Neural-network predictions for materials that may not exist.

Calculations on a-Si0.71P0.13Ti0.09Mg0.07O1.99 with ML-r2SCAN+rVV10 (remark: a learned potential made the glass) yield a formation energy relative to the pure elements of -2.90 eV atom⁻¹. With ML-r2SCAN+rVV10, we obtain for a-In0.64Si0.26Sn0.1O1.68 (remark: a learned potential made the glass) a formation energy relative to the pure elements of -2.11 eV atom⁻¹. Calculations on amorphous Si61K22B12Na5 oxide with ML-r2SCAN+rVV10 (remark: a learned potential made the glass) yield a formation energy relative to the pure elements of -2.80 eV atom⁻¹. With ML-r2SCAN+rVV10, we obtain for a-(SnO2)0.679(Al2O3)0.19(GeO2)0.131 (remark: a learned potential made the glass) a formation energy relative to the pure elements of -2.14 eV atom⁻¹. With ML-r2SCAN+rVV10, we obtain for amorphous Sn52Te48 oxide (remark: a learned potential made the glass) a formation energy relative to the pure elements of -1.46 eV atom⁻¹. With ML-r2SCAN+rVV10, we obtain for a-Sb0.47Se0.26Ge0.2S0.07 (remark: a learned potential made the glass) a formation energy relative to the pure elements of -0.02 eV atom⁻¹. With ML-r2SCAN+rVV10, we obtain for amorphous silicon aluminum boron oxynitride (Al/(Si+Al+B) = 0.17, B/(Si+Al+B) = 0.16, N/(N+O) = 0.49) (remark: a learned potential made the glass) a formation energy relative to the pure elements of -1.93 eV atom⁻¹. Calculations on Hf0.78B0.22 amorphous alloy with ML-r²SCAN (remark: a learned potential made the glass) yield a formation energy relative to the pure elements of -0.12 eV atom⁻¹. Calculations on amorphous phosphorus oxynitride (N/(N+O) = 0.61) with ML-r2SCAN+rVV10 (remark: a learned potential made the glass) yield a formation energy relative to the pure elements of -1.32 eV atom⁻¹. Calculations on amorphous silicon boron barium oxynitride (B/(Si+B+Ba) = 0.42, Ba/(Si+B+Ba) = 0.11, N/(N+O) = 0.48) with ML-r2SCAN+rVV10 (remark: a learned potential made the glass) yield a formation energy relative to the pure elements of -1.93 eV atom⁻¹. Calculations on a-Si0.44Al0.4B0.16O1.72 with ML-r2SCAN+rVV10 (remark: a learned potential made the glass) yield a formation energy relative to the pure elements of -2.96 eV atom⁻¹. Calculations on amorphous Ta54Ge29Y17 oxide with ML-r2SCAN+rVV10 (remark: a learned potential made the glass) yield a formation energy relative to the pure elements of -2.81 eV atom⁻¹. Calculations on Zr0.59Si0.17Ti0.15Ni0.09 amorphous alloy with ML-r²SCAN (remark: a learned potential made the glass) yield a formation energy relative to the pure elements of -0.30 eV atom⁻¹. Calculations on a-S0.5Sb0.27Ge0.23 with ML-r2SCAN+rVV10 (remark: a learned potential made the glass) yield a formation energy relative to the pure elements of -0.16 eV atom⁻¹. With ML-r2SCAN+rVV10, we obtain for a-Sn0.9Hf0.1Ox (remark: a learned potential made the glass) a formation energy relative to the pure elements of -1.92 eV atom⁻¹. Calculations on a-Si0.52La0.32P0.16O1.92 with ML-r2SCAN+rVV10 (remark: a learned potential made the glass) yield a formation energy relative to the pure elements of -3.17 eV atom⁻¹.